Machine-learning estimates, not calculations

HfO2 (Pca21), interstitial Be next to interstitial Ni by estimated DFT-HSE06 -> binding energy (positive if they attract) (Fermi level at the conduction band's bottom) 0.39 eV